| Compound | Symmetry | Case | Method | Remark | Result |
|---|---|---|---|---|---|
| VRh3 | Pm-3m | Rh migration by the interstitial mechanism, path: the easiest | ML-r2SCAN on a learned potential's paths | - | migration barrier 0.68 eV |
| Mg3Pd4As | #139 | - | ML-r2SCAN | - | estimated band gap 0.00 eV |
| C6H4PtMg5 | #2 | - | ML-r2SCAN+rVV10 | - | shear modulus 27.5 GPa |
| VCu2 (20-21) | #191 | - | ML-r2SCAN | - | surface energy 2.22 J/m2 |
| Au2MoO4(CoO2) | P42/nnm | - | ML-r2SCAN+rVV10 | - | estimated band gap 0.00 eV |
| CrW2Mo2O15 (001) | #2 | from the bulk band edges | ML-r2SCAN | - | ionization energy 8.55 eV |
| Bi3Se4 bilayer | - | - | ML-r2SCAN+rVV10 | this method failed a lab check | work of separation 0.315 J/m² |
| K4InNp3S8 | #166 | - | ML-r2SCAN+rVV10 | - | shear modulus 26.9 GPa |